Machine-learning estimates, not calculations

Pnma ZrPtGe(100) on Fm-3m Al(110) / estimated r2SCAN+rVV10 / work of separation W_sep: 2.97 J/m2
D8m pentatungsten trisilicide (101) on an orthorhombic YGe(001) substrate / estimated r2SCAN+rVV10 / work of separation W_sep: 2.82 J/m2
tetragonal tin(110) on a cubic cesium chloride (100) substrate / estimated r2SCAN+rVV10 (remark: this method failed a lab check: work of separation) / work of separation W_sep: 0.23 J/m2
cubic calcium(111) on a cubic boron arsenide (111)B substrate / estimated r2SCAN+rVV10 (remark: this method failed a lab check: work of separation) / work of separation W_sep: 2.15 J/m2
tetragonal VNi3(112) on a tetragonal tin dioxide (100) substrate / estimated r2SCAN+rVV10 (remark: this method failed a lab check: work of separation) / work of separation W_sep: 2.95 J/m2
H-phase Ti2AlN(0001) on a tetragonal CuBSe2(101) substrate / estimated r2SCAN+rVV10 (remark: this method failed a lab check: work of separation) / work of separation W_sep: 2.96 J/m2
barium(110) deposited on calcium carbonate (10−14) / estimated r2SCAN+rVV10 (remark: this method failed a lab check: a work of adhesion's change between two substrates) / work of separation W_sep: 0.54 J/m2
orthorhombic disilicon dinitride oxide (110) on a t-HfO2(001) substrate / estimated r2SCAN+rVV10 / work of separation W_sep: 2.8 J/m2